{"compound": "trigonal CaPtSeO6", "space_group": "#149", "method": "ML-r²SCAN", "dE_g/dP [meV/GPa]": 21}
{"compound": "C16H12I3AsO3", "space_group": "P-1", "method": "ML-HSE06", "predicted band gap in the presence of spin-orbit coupling [eV]": 3.29}
{"compound": "orthorhombic Cu2CdGeTe2S2", "space_group": "#42", "method": "ML-r2SCAN+rVV10", "first-moment Debye temperature [K]": 296}
{"compound": "monoclinic Li2CdSiSe3S", "space_group": "#8", "system": "Mg_Li defect, in the growth that favours it most", "method": "ML-r2SCAN with HSE06 band edges", "remark": "further charges may be stable", "ΔEf(q = +1) with the Fermi energy at the VBM [eV]": -1.31}
{"compound": "tetragonal ErMnO5", "space_group": "#82", "method": "ML-PBE0, of the electrons alone, at long wavelengths", "index of refraction (n)": 2.10}
{"compound": "RbCaAsO4", "space_group": "Pnma", "system": "(001) surface", "method": "ML-r²SCAN", "occupied surface-state level above the bulk VBM [eV]": 0.354}
{"compound": "tetragonal Bi3Sb3IrPt", "space_group": "#139", "method": "ML-HSE06", "predicted band gap in the presence of spin-orbit coupling [eV]": 0.00}
{"compound": "monoclinic La2SnGeO7", "space_group": "#12", "method": "ML-r²SCAN", "phonon free energy at 200 K [meV/atom]": 50.5}